{"compound": "Bi2GaAl2", "space_group": "Fdd2", "method": "ML-r²SCAN", "energy of formation [eV/atom]": 0.10}
{"compound": "amorphous SiO2/HfO2 with an oxide layer of 75% Ga and 25% B", "method": "ML-r²SCAN", "remark": "a learned potential made the glass; this method failed a lab check; the HfO2 is largely crystalline", "threshold shift [V]": 0.097}